In place of calculations or measurements, all entries below give a machine-learned model's estimate of what the named method would yield. Some random noise has been added.

The neutral-state binding energy obtained with ML-HSE06 for the Nb_i defect immediately neighbouring the Cl interstitial in Ge (Fd-3m) is about 0.4 eV.
For the capture energy (drop in energy on adding one neutral interstitial to the neutral cluster) of the defect in germanium made by adding H at an interstitial site to the vacancy-dopant cluster S4V, ML-HSE06 yields 1.7 eV.
ML-HSE06 | a single Co interstitial trapped by a vacant site bordered by three Sn in substitutional positions in silicon | trapping energy (energy released when the neutral cluster binds one more neutral interstitial) | 1.65 eV
Question: For Pt substituting for Si as a nearest neighbour of a single Hf atom replacing Si in Si, what is the pair binding energy (energy of the isolated neutral defects minus that of the neutral pair) in ML-HSE06? Answer: 1.75 eV.
When interstitial Pd as a nearest neighbour of the Sb_Ge substitutional defect in germanium is treated with ML-HSE06, the binding energy (cost of moving the two defects far apart, all species neutral) is 0.3 eV.
For silicon containing an interstitial Hf atom attached to a dopant-vacancy complex of composition In4V, the ML-HSE06 interstitial binding energy (relative to the existing neutral cluster and a distant neutral interstitial, positive if bound) is 1.15 eV.
As for Pd occupying one Ge site immediately neighbouring substitutional Ru on the Ge site in Ge (Fd-3m), the defect-pair binding energy (all species neutral, positive for attraction) with ML-HSE06 comes out at 0.2 eV.
Evaluating the pair binding strength (energy by which the neutral pair lies below its separate neutral constituents) for Fe at an interstitial site next to B occupying one Ge site in Ge with ML-HSE06 gives 1.82 eV.
The trap binding energy (last interstitial only, all species neutral, positive if trapped) for the complex formed when an interstitial Pd atom joins the dopant-decorated vacancy Sb3V in silicon, according to ML-HSE06, is 2.1 eV.
The ML-HSE06 value of the binding energy (energy released when two neutral defects form a neutral pair) for the nearest-neighbour configuration of substitutional Hf on the Ge site and the Mg_Si substitutional defect in SiGe is about 1.2 eV.
For a single Ta interstitial held at a vacancy whose nearest neighbours include four As in Ge (Fd-3m), the trap binding energy (last interstitial only, all species neutral, positive if trapped) expected from ML-HSE06 is 2.20 eV.
Entry for an interstitial Nb atom in the first coordination shell of a vacant Ge site in SiGe (F-43m): ML-HSE06 binding energy (drop in energy from two distant neutral defects to one neutral pair) = 2.67 eV.
With the ML-HSE06 functional, the neutral complex binding energy for a pair of adjacent defects in SiGe, ordered as zinc blende (the real alloy is random) comprising an interstitial Fe atom and Al on the Ge sublattice works out to 1.06 eV.
The ML-HSE06 data give the incremental interstitial binding energy for the Ti interstitial attached to a vacancy decorated with one B on adjacent substitutional sites in Si (Fd-3m) (remark: all defects neutral) as 4.01 eV.
